Machine-learning estimates for known or invented materials.

According to ML-r²SCAN with HSE06 band edges, N_{S} in orthorhombic BiSbS4 in Cmc21 (remark: further charges may be stable) has a (0/−1) defect level above the top of the valence band of 0.41 eV. According to ML-DD-RSH-CAM, V_{N} in orthorhombic LaMg2TaN4 in Pmn21 (remark: further charges may be stable) has a (0/−1) defect level above the top of the valence band of 3.79 eV. According to ML-r²SCAN+rVV10 with HSE06 band edges, As on Se's site in Na3Tm2CoSe6 in C2/m (remark: further charges may be stable; 4f levels left out) has a (0/−1) defect level above the top of the valence band of 0.95 eV. According to ML-hybrid DFT (HSE06), Al_{Ti} in monoclinic TiSiGe2Pt2O12 in C2/m (remark: further charges may be stable) has a (0/−1) defect level above the top of the valence band of 0.35 eV. According to ML-r²SCAN with HSE06 band edges, N_{S} in orthorhombic BaAl4S7 in Pmn21 (remark: further charges may be stable) has a (0/−1) defect level above the top of the valence band of 0.95 eV. At the ML-hybrid DFT (HSE06) level, V_{Rb} in monoclinic Rb2PbP2O7 in C2/c (remark: further charges may be stable) shows a (0/−1) defect level above the top of the valence band of 0.62 eV. At the ML-DD-RSH-CAM level, Al on Ge's site in RuGe in P213 (remark: further charges may be stable) shows a (0/−1) defect level above the top of the valence band of 0.00 eV. At the ML-hybrid DFT (HSE06) level, V_{Te} in tetragonal Li2CdSiTe4 in I-42m (remark: further charges may be stable) shows a (0/−1) defect level above the top of the valence band of 1.86 eV. According to ML-r²SCAN+rVV10 with HSE06 band edges, K_{Ba} in orthorhombic BaYCuTe3 in Cmcm (remark: further charges may be stable) has a (0/−1) defect level above the top of the valence band of 0.01 eV. At the ML-r²SCAN with HSE06 band edges level, V_{Ge} in tetragonal BeGa2GeN4 in I-42m (remark: further charges may be stable) shows a (0/−1) defect level above the top of the valence band of 2.15 eV. At the ML-r²SCAN+rVV10 with HSE06 band edges level, N_{Te} in triclinic AmAl5Te5S4 in P1 (remark: further charges may be stable) shows a (0/−1) defect level above the top of the valence band of 0.48 eV. At the ML-hybrid DFT (HSE06) level, Li_{Hg} in triclinic Ca7Hg(O2)8 in P1 (remark: further charges may be stable) shows a (0/−1) defect level above the top of the valence band of 0.85 eV.